Properties predicted by machine learning for possibly hypothetical materials (not calculations)

Mg2Si5O12 (#115); ML-HSE06; predicted energy band gap 6.39 eV
KNa3Cr4Po8 (#166); ML-HSE06; predicted energy band gap 0.00 eV
In27As26N (#1); ML-HSE06; predicted energy band gap 0.25 eV
Rb2HgH4 (#62); ML-HSE06; predicted energy band gap 4.40 eV
Ca6Mg2U3N13 (#6); ML-HSE06; predicted energy band gap 1.98 eV
Sr2TaN3 (#36); ML-G0W0 with spin-orbit coupling; predicted energy band gap 3.69 eV
ZrReRu2I12 (#164); ML-HSE06; predicted energy band gap 1.31 eV
Rb2SnI2Br4 (#139); ML-HSE06; predicted energy band gap 1.56 eV
CuPRu3O16 (#218); ML-HSE06; predicted energy band gap 1.48 eV
GaAlGeO5 (Pnnm); ML-HSE06; predicted energy band gap 4.93 eV
PtHfSe4 (#164); ML-HSE06; predicted energy band gap 0.74 eV
TiCoVO6 (#7); ML-HSE06; predicted energy band gap 2.35 eV